Estimated by a model fitted to DFT

Task: estimate the ML-predicted HSE06 result for the P_Ga-S_Sb pair in zinc-blende GaSb.
Answer: complex binding energy, P_Ga(0) + S_Sb(-1) → P_Ga–S_Sb(-1) 0.94 eV

Task: estimate the estimated HSE06 result for one C atom in place of a host Hf atom paired with Ca occupying one Hf site at nearest-neighbour distance in monoclinic HfO2 (space group P21/c).
Answer: neutral binding energy 1.67 eV

Task: estimate the surrogate HSE06 result for the Na_i defect next to the F_O substitutional defect in α-quartz SiO2.
Answer: binding energy (attraction positive) for F_O(-1) + Na_i(+1) → F_O–Na_i(0) 1.71 eV

Q: What does ML-estimated HSE06 give for a vacancy of Ga next to interstitial Cu in wurtzite GaN?
A: The Fermi-level-dependent binding energy at the conduction band's bottom is 3.9 eV.